Machine-learning estimates, not calculations

A-type lanthanum(III) oxide, pair made of a N atom occupying an O lattice site and a C atom occupying an O lattice site
functional: ML-estimated DFT-HSE06
binding energy of the complex for (C_O-N_O)⁷⁺ from C_O⁶⁺ + N_O⁺ (positive means attraction): 0.48 eV

MgO in Fm-3m, Ti migration by the interstitial mechanism, rock-salt, charge 0
functional: ML-predicted DFT-r2SCAN
migration barrier: 0.67 eV

hafnium dioxide in Pca2₁, diffusion of O-site Si via O vacancies, polar orthorhombic, 2- charge state
functional: ML-predicted DFT-r2SCAN
migration barrier: 3.23 eV

tetragonal rutile stannic oxide, pair made of Fe at an interstitial site and a F atom occupying an O lattice site
functional: ML-estimated DFT-HSE06
binding energy of the complex for Fermi energy at mid-gap (positive means attraction): -0.7 eV

monoclinic ZrO2 in P21/c, interstitial F next to interstitial Zr
functional: ML-estimated DFT-HSE06
remark: shallow levels aren't counted
charge-state transition level (3+/2+) referenced to the VBM: 3.3 eV

sapphire (aluminium oxide), pair made of N at an interstitial site and a Li atom occupying an Al lattice site
functional: ML-predicted DFT-HSE06
binding energy of the complex for (Li_Al-Nᵢ)²⁺ from Li_Al⁰ + Nᵢ²⁺ (positive means attraction): 2.34 eV

gallium(III) nitride, pair made of an Y atom occupying a Ga lattice site and an O atom occupying a N lattice site
functional: ML-DFT-HSE06
binding energy of the complex for (O_N-Y_Ga)⁺ from O_N⁺ + Y_Ga⁰ (positive means attraction): 0.45 eV

beta-Ga2O3 in C2/m, Ca on Ga's site next to interstitial Be
functional: ML-predicted DFT-HSE06
binding energy of the complex for neutral defects (positive means attraction): 4.33 eV